Task: estimate the ML-r2SCAN+rVV10 result for amorphous Zn70S21Sn9 oxide (remark: a learned potential made the glass).
Answer: Young modulus 81 GPa

Q: What does ML-r2SCAN+rVV10 give for amorphous Al46Si36Ti18 oxide (remark: a learned potential made the glass)?
A: The Young modulus is 100 GPa.

Task: estimate the ML-DD-RSH-CAM result for interstitial Li in Fe2ZnO4 (I41/a) (remark: further charges may be stable).
Answer: (+/0) charge transition level above the VBM 3.90 eV

Q: What does ML-r2SCAN give for Mg and Sr on each other's sites in Mg₃SrO₄ (magnesium strontium oxide) (No. 8) (charge: 0)?
A: The formation energy of a close antisite pair is 0.13 eV.

Q: What does ML-r2SCAN give for the (100) surface of intermetallic TaBeGa (No. 216)?
A: The workfunction is 4.29 eV.

Q: What does ML-HSE06 give for CsBeVO₄ (cesium beryllium vanadium oxide) (No. 33)?
A: The estimated band gap Eg is 5.14 eV.

Q: What does ML-r2SCAN give for Sc₂FeAgC (scandium iron silver carbide) (No. 123)?
A: The ħω_p is 2.96 eV.

Task: estimate the ML-HSE06 + SOC result for La₂SSe₂ (No. 166).
Answer: hole eff. mass 1.01 m_0